ML estimates for possibly hypothetical materials (not first-principles results)

| Crystal | Symmetry | Case | Method | Remark | Result |
|---|---|---|---|---|---|
| GeTe₂ | #14 | - | ML-r2SCAN+rVV10 | - | hole mass 0.87 m_e |
| PaIr₃(100) [Pm3̄m]/Ca₂Sn(100) [Pnma] junction | - | - | ML-r2SCAN+rVV10 | this method failed a lab check | work of separation 2.98 J/m² |
| RhSnTe | #14 | - | ML-r2SCAN+rVV10 | - | energy of formation -0.52 eV per atom |
| bilayer MnBr2 | - | - | ML-r2SCAN+rVV10 | this method failed a lab check | work of separation 0.195 J/m² |
| RuTl on amorphous HfO2 | - | - | ML-DFT-r2SCAN | a learned potential made the glass | unrelaxed work of separation 0.31 J/m² |
| (101̄4)-oriented MnO₆Sr₃Te surface | #167 | from the bulk band edges | ML-DFT-r2SCAN | - | ionization potential 3.24 eV |
| (101̄1)-oriented AlCuLa surface | #160 | - | ML-DFT-r2SCAN | - | adsorption energy of H by r2SCAN -0.79 eV |
| Pt₉Sn₂Zr | #123 | - | ML-DFT-r2SCAN | - | shear modulus 76 GPa |
| Ca₃PN(100) [Pm3̄m]/Mg(101̄0) [P6₃/mmc] junction | - | - | ML-r2SCAN+rVV10 | this method failed a lab check | work of separation 1.35 J/m² |
| Ba₃Br₂O₆SrY₂ | #14 | temperature: 300 | ML-DFT-r2SCAN | - | mean lattice thermal conductivity with one isotope of each element at 300 K by the Boltzmann equation in r2SCAN 1.27 W/(m K) |
| InTaO₄(010) [P2/c] with a Sr₃BiN(110) [Pm3̄m] overlayer | - | - | ML-r2SCAN+rVV10 with HSE06 band edges | - | valence offset (film less substrate) 4.32 eV |
| In₀.₅Al₀.₀₆₂₅Ga₀.₄₃₇₅As/AlAs₁₋ₓPₓ (x = 0.625) interface, (001) orientation, at the in-plane lattice constant of InP | - | - | ML-HSE06 + spin-orbit coupling | this method failed a lab check | electron barrier from the first layer into the second 0.28 eV |
| 1L arsenene supported on W(110) | - | - | ML-r2SCAN+rVV10 with HSE06 band edges | this method failed a lab check | electron barrier 0.88 eV |
| amorphous Sc₈Sb₂₀Te₂₀Se₅₂ (at.%) | - | - | ML-r2SCAN with HSE06's shift | a learned potential made the glass; this method failed a lab check | estimated Tauc gap 1.05 eV |
| CuHfNiO₄ | #1 | - | ML-r2SCAN+U | - | mean electron mass 5.6 electron masses |
| CaCl₂(100) [Pnnm]/Ag₂SiO₃(010) [P2₁2₁2₁] junction | - | - | ML-r2SCAN+rVV10 | this method failed a lab check | work of separation 1.01 J/m² |
| C₄H₅LiO₆ | #4 | - | ML-r2SCAN+rVV10 | - | shear modulus 12.3 GPa |
| Pd₃S₈Ta₂ | #55 | V_S× center, S-rich | ML-DFT-r2SCAN | - | defect formation energy 2.14 eV |
| amorphous In₂₀Sb₁₉Te₄₉Se₁₂ (at.%) | - | - | ML-r2SCAN+rVV10 | a learned potential made the glass | density 5.72 g/cm³ |
| winstanleyite (O₈Te₃Ti) | - | Sc_Te center | ML-r2SCAN with HSE06 band edges | further charges may be stable | transition level above valence band (0/-1) 1.09 eV |
| In | #139 | dilute Nb dopant | ML-DFT-r2SCAN | - | heat of solution from its element 1.20 eV |
| FInO | #92 | - | ML-DFT-r2SCAN | without LO-TO splitting | top optical phonon 647 cm⁻¹ |
| a-SiO₂/a-HfO₂ interface with Sc–Ta oxide interlayer (cation ratio 75:25) | - | - | ML-DFT-r2SCAN | a learned potential made the glass; this method failed a lab check; the HfO2 is largely crystalline | threshold shift -0.100 V |
| Co5GaB2 | Immm | (010) surface | ML-RPBE | - | work function 4.36 eV |
| Cs₂HfSe₁₂Te₃ | #3 | - | ML-DFT-r2SCAN | - | hole mass 1.26 m_e |
| SrCoAl4Si2 | P4/mmm | (001) surface | ML-DFT-r2SCAN | - | work function 2.24 eV |
| Al₃Ca₂InZn₄ | #35 | - | ML-DFT-r2SCAN | - | energy of formation -0.29 eV per atom |
| Ag₆AsO₈V | #4 | Alᵢ center | an ML model of the study of a defect (r2SCAN, against HSE06's band edges, with one trapped carrier's self-interaction removed) | further charges may be stable | defect's formation energy in mid-gap, under the growth that favours it 4.19 eV |
| (110)-oriented LaMo₂NaO₈ surface | #12 | from the bulk band edges | ML-DFT-HSE06 | - | ionization potential 7.93 eV |
| amorphous Ta84Al16 oxynitride with 50% N | - | - | ML-r2SCAN+rVV10 | a learned potential made the glass | Young's modulus 145 GPa |
| monolayer h-BN on Ag(100) | - | - | ML-r2SCAN+rVV10 with HSE06 band edges | this method failed a lab check | electron barrier 2.47 eV |
| amorphous Ca63Ti23Fe14 | - | - | ML-DFT-r2SCAN | a learned potential made the glass | density 2.26 g/cm³ |